Values estimated by a neural network for materials that may not exist:

Zr₂Ni₂Cu (112) surface in Immm by ML-RPBE -> nitrogen adsorption energy calculated with the RPBE functional -1.3 eV
HfBe7Cu28Pd3 in I4/m by ML-r²SCAN, quasi-harmonic to first order -> r2SCAN-calculated average linear thermal expansivity at room temperature 14 ×10⁻⁶ K⁻¹
Na2HgCl4 in Cmmm by ML-r²SCAN+rVV10 -> estimated bandgap 3.0 eV
Ba2ZnO3 in C2/c, Eu on Ba's site by ML-HSE06 (remark: further charges may be stable) -> (+1/0) CTL above the VBM 2.3 eV